# Surrogate-model predictions for materials that may not exist (not first-principles results)

tetragonal In(001) on trigonal SrSb2O6(10-11)
functional: ML-r²SCAN+rVV10 with HSE06 band edges
remark: this method failed a lab check
ΦBp: 4.12 eV

P4/mmm MnIr(112) on Fm-3m MgO(100)
functional: ML-r²SCAN+rVV10 with HSE06 band edges
remark: this method failed a lab check
ΦBp: 3.66 eV

hexagonal ZrB2(10-11) on cubic Y2Ti2O7(110)
functional: ML-r²SCAN+rVV10 with HSE06 band edges
remark: this method failed a lab check
ΦBp: 3.74 eV

P63/mmc Hf(0001) on C2/c Bi2Se3O10(110)
functional: ML-r²SCAN+rVV10 with HSE06 band edges
remark: this method failed a lab check
ΦBp: 3.12 eV

P6/mmm LaZn5(10-10) on Ia-3 In2O3(110)
functional: ML-r²SCAN+rVV10 with HSE06 band edges
remark: this method failed a lab check
ΦBp: 3.11 eV

cubic Mo(100) on monoclinic SiTe2(001)
functional: ML-r²SCAN+rVV10 with HSE06 band edges
remark: this method failed a lab check
ΦBp: 0.54 eV

tetragonal CrO2(100) on rhombohedral Al2O3(0001)
functional: ML-r²SCAN+rVV10 with HSE06 band edges
remark: this method failed a lab check
ΦBp: 1.63 eV

cubic Al(100) on trigonal TiS2(0001)
functional: ML-r²SCAN+rVV10 with HSE06 band edges
remark: this method failed a lab check
ΦBp: 0.32 eV